According to ML-r²SCAN+SOC, LaVO3 (space group Pbca) has a SOC-corrected r2SCAN band gap of 0.69 eV.
At the ML-r²SCAN+SOC level, K3TlSe3 (space group P21/c) shows a SOC-corrected r2SCAN band gap of 1.73 eV.
According to ML-r²SCAN+SOC, AgBi2O3F (space group P21/m) has a SOC-corrected r2SCAN band gap of 1.54 eV.
At the ML-r²SCAN+SOC level, Hg2RbF (space group Pmmn) shows a SOC-corrected r2SCAN band gap of 0.34 eV.
According to ML-r²SCAN+SOC, Li2CdSiTe2S2 (space group Fmm2) has a SOC-corrected r2SCAN band gap of 1.47 eV.
According to ML-r²SCAN+SOC, RbAgHg2Br6 (space group R-3) has a SOC-corrected r2SCAN band gap of 1.61 eV.
According to ML-r²SCAN+SOC, RbCu2H3 (space group Cmcm) has a SOC-corrected r2SCAN band gap of 1.79 eV.
According to ML-r²SCAN+SOC, AsH4BiF4 (space group Pnma) has a SOC-corrected r2SCAN band gap of 3.74 eV.
At the ML-r²SCAN+SOC level, C24H32SrN4O14S2 (space group P-1) shows a SOC-corrected r2SCAN band gap of 2.82 eV.
At the ML-r²SCAN+SOC level, Ag5BiF8 (space group I-4m2) shows a SOC-corrected r2SCAN band gap of 1.81 eV.
According to ML-r²SCAN+SOC, NdAl3(BO3)4 (space group R32) (remark: 4f levels left out) has a SOC-corrected r2SCAN band gap of 5.87 eV.
At the ML-r²SCAN+SOC level, Rb2LiAgSe2 (space group Ibam) shows a SOC-corrected r2SCAN band gap of 1.80 eV.
At the ML-r²SCAN+SOC level, K2Sn(TeO3)2 (space group R-3m) shows a SOC-corrected r2SCAN band gap of 2.72 eV.
According to ML-r²SCAN+SOC, HfNF (space group Pmmn) has a SOC-corrected r2SCAN band gap of 2.65 eV.
At the ML-r²SCAN+SOC level, C12H12NaNO3S (space group P21) shows a SOC-corrected r2SCAN band gap of 3.04 eV.
At the ML-r²SCAN+SOC level, SnSb2O6 (space group P-31m) shows a SOC-corrected r2SCAN band gap of 1.58 eV.